ML estimates for possibly hypothetical materials (not first-principles results):

Within ML-r2SCAN meta-GGA, La6Zr3Al22Ir2 (space group P21/c, No. 14) is found to have an estimated band gap with spin-orbit coupling of 0.00 eV.

The (010) surface of TiSb2O7 (space group Cm) was studied in ML-r2SCAN meta-GGA, where its filled surface states above valence top equals 0.369 eV.

Sc6MoPd (space group Amm2, No. 38) was studied in ML-r2SCAN meta-GGA, where its elastic constant (C44) equals 31.1 GPa.

Within ML-r2SCAN+U, Ni2AlPdO6 (space group R3) (at 300 K) is found to have a median speed (heat carriers) of 4.01 km/s.

Within ML-r2SCAN meta-GGA, Mg7Sc15Pd4Pt4 (space group P3m1) is found to have a sunlight absorbed by an opaque piece of 42.3 %.

Within ML-r2SCAN+U, CaMn2O2(VO4)2 (space group P2/c) is found to have a transverse sound speed of 3.66 km/s.

Within ML-r2SCAN+rVV10, trigonal Sc2C(01-11) with a rutile IrO2(100) overlayer is found to have a contact potential of 2.90 eV.

Within ML-r2SCAN meta-GGA, Gd2B4O9 (space group P-1, No. 2) is found to have a distance to the next conduction band of its spin of 0.00 eV.

Within ML-r2SCAN+rVV10 shifted to the HSE06 gap, SnLa2Se4 (space group Fd-3m, No. 227) is found to have an estimated onset above band gap of 0.095 eV.

Ti3NbGe2 (space group I4mm, No. 107) was studied in ML-r2SCAN meta-GGA, where its density equals 6.44 g/cm³.

Y10Ir6O27 (space group R3m, No. 160) was studied in ML-r2SCAN meta-GGA, where its states at Fermi level equals 0.147 per eV per atom.

In4MoC5 (space group P-3m1) was studied in ML-r2SCAN meta-GGA, where its net moment equals 0.000 μB/atom.

As8Pt4Se3S21 (space group C2/m, No. 12) was studied in ML-r2SCAN+rVV10, where its volume equals 22.3 Å³/atom.

Within ML-r2SCAN shifted to the HSE06 gap, Ag2Ga2Te3S (space group C2) is found to have a birefringence at 589 nm of 0.140.

Within ML-r2SCAN+rVV10 with HSE06 band edges, P63mc MoN(10-10) on Fm-3m CdF2(111) (remark: this method failed a lab check) is found to have a hole barrier of 5.15 eV.

Sc2NiGeS6 (space group I-42m) (at 300 K) was studied in ML-r2SCAN+U, where its heat capacity weighted anharmonic linewidth percent of frequency equals 1.85.

C18H48Si4As (space group R3, No. 146) was studied in ML-r2SCAN+rVV10, where its cohesive energy equals 4.00 eV/atom.

Within ML-r2SCAN meta-GGA, V2NiGa (space group F-43m, No. 216) is found to have a lead of parallel spins over the best other order of -24 meV per magnetic atom.

Within ML-HSE06 hybrid DFT, Sn6SbN7 (space group P31c, No. 159) is found to have a net moment of 0.000 μB/atom.

Within ML-r2SCAN+rVV10, BaCu2GeS4 (space group I222, No. 23) (at 300 K) is found to have a median lifetime (heat carriers) of 10.0 ps.

Within ML-r2SCAN+rVV10, Zn2CrMoO8 (space group P21/m, No. 11) is found to have a hydrostatic bulk modulus of 50 GPa.

Within ML-r2SCAN meta-GGA, YTa6C3S6 (space group C2/m) (remark: probably metallic, and in good metals electrons carry most of the heat) is found to have a minimum lattice thermal conductivity of 0.93 W/(m K).

Within ML-r2SCAN meta-GGA, Dy3AsO7 (space group C2221, No. 20) is found to have a reflectance below the gap of 0.114.

Li8Sb (space group I4/mmm) was studied in ML-r2SCAN meta-GGA, where its bulk over shear modulus equals 1.37.